Estimates for ideal, clean interfaces

{"compound": "orthorhombic HfTe5(010)/rhombohedral Ge4As2Te7(0001) stack", "method": "estimated r2SCAN+rVV10", "remark": "this method failed a lab check: work of separation", "work of separation [J m⁻²]": 0.2}